Machine-learning estimates, not calculations

{"formula": "P63/mmc V2AlC(0001) on R-3c Al2O3(0001)", "xc": "ML-predicted r2SCAN+rVV10", "remark": "this method failed a lab check: work of separation", "separation work [J/m2]": 2.73}
{"formula": "hexagonal WC (11-20)/trigonal GeO2 (10-11) stack", "xc": "ML-predicted r2SCAN+rVV10", "remark": "this method failed a lab check: work of separation", "separation work [J/m2]": 2.45}
{"formula": "pyrite-type RuSe2 (100)/orthorhombic Zn2SnO4 (001) [spinel (100)] stack", "xc": "ML-predicted r2SCAN+rVV10", "separation work [J/m2]": 0.88}
{"formula": "C2/m Sr2Ru3O10(10-1) on Fm-3m HfN(100)", "xc": "ML-predicted r2SCAN+rVV10", "separation work [J/m2]": 4.38}
{"formula": "tetragonal BiOCl (001)/rock-salt KF (100) stack", "xc": "ML-predicted r2SCAN+rVV10", "separation work [J/m2]": 0.21}
{"formula": "fcc Co (110)/tetragonal Li2CN2 (101) stack", "xc": "ML-predicted r2SCAN+rVV10", "remark": "this method failed a lab check: work of separation", "separation work [J/m2]": 0.84}
{"formula": "tetragonal MoO2 (100)/cubic RuAl (111) stack", "xc": "ML-predicted r2SCAN+rVV10", "separation work [J/m2]": 2.5}
{"formula": "spinel MgSc2S4 (110)/orthorhombic Gd3NbO7 (100) stack", "xc": "ML-predicted r2SCAN+rVV10", "separation work [J/m2]": 1.76}
{"formula": "bcc Mo (100)/hexagonal Tm (10-10) stack", "xc": "ML-predicted r2SCAN+rVV10", "separation work [J/m2]": 3.5}
{"formula": "Fd-3m TiW(100) [bcc (100)] on Fm-3m Rh(111)", "xc": "ML-predicted r2SCAN+rVV10", "separation work [J/m2]": 5.36}
{"formula": "tetragonal FeNi (101)/cubic CeO2 (111) stack", "xc": "ML-predicted r2SCAN+rVV10", "remark": "this method failed a lab check: work of separation", "separation work [J/m2]": 2.19}
{"formula": "cubic NiMnSb (110)/orthorhombic Pd2B (101) stack", "xc": "ML-predicted r2SCAN+rVV10", "separation work [J/m2]": 2.48}
{"formula": "cubic BaNbO3 (100)/tetragonal Fe2B (101) stack", "xc": "ML-predicted r2SCAN+rVV10", "separation work [J/m2]": 2.64}
{"formula": "face-centered cubic Ni (111)/hexagonal Zr3Al3C5 (0001) stack", "xc": "ML-predicted r2SCAN+rVV10", "separation work [J/m2]": 3.71}
{"formula": "tetragonal VNi3 (112)/palmierite-type Sr3V2O8 (0001) stack", "xc": "ML-predicted r2SCAN+rVV10", "remark": "this method failed a lab check: work of separation", "separation work [J/m2]": 1.34}
{"formula": "CsCl-type NdHg (100)/orthorhombic YSi (111) stack", "xc": "ML-predicted r2SCAN+rVV10", "separation work [J/m2]": 1.9}